- Ba₃TiPt₃Se₈S₃: ML-estimated elastic constant C44 ~ 11.5 GPa
In addition, the ML-estimated elastic constant c44 of Ca3MgNb2O9 is 75 GPa.